Machine-learning estimates, not calculations

1. Ga(010) in contact with rock salt-structured SrO(001): estimated r²SCAN+rVV10 (remark: this method failed a lab check: a work of adhesion's change between two substrates) W<sub>sep</sub> 0.81 J/m²
2. orthorhombic Ag<sub>3</sub>AsS<sub>4</sub>(010) covered by cubic Ir<sub>2</sub>P(111): estimated r²SCAN+rVV10 (remark: this method failed a lab check: work of separation) W<sub>sep</sub> 1.62 J/m²
3. orthorhombic KAuO<sub>2</sub>(011) covered by monoclinic Ni<sub>5</sub>Ge<sub>3</sub>(100): estimated r²SCAN+rVV10 (remark: this method failed a lab check: work of separation) W<sub>sep</sub> 1.42 J/m²
4. cubic TbTe(100) covered by orthorhombic ZrGe(010): estimated r²SCAN+rVV10 W<sub>sep</sub> 1.33 J/m²
5. hexagonal MoN(10-11) covered by cubic Au(100): estimated r²SCAN+rVV10 W<sub>sep</sub> 2.5 J/m²
6. I-4 Ni3P(101) on P63/mmc Zr2InN(0001): estimated r²SCAN+rVV10 W<sub>sep</sub> 4.66 J/m²
7. P4/mmm FePd(101) on P-6m2 ZrTe(10-10): estimated r²SCAN+rVV10 W<sub>sep</sub> 1.38 J/m²
8. tetragonal Cu<sub>2</sub>HgGeS<sub>4</sub>(001) covered by hexagonal ZrTe(10-10): estimated r²SCAN+rVV10 (remark: this method failed a lab check: work of separation) W<sub>sep</sub> 0.55 J/m²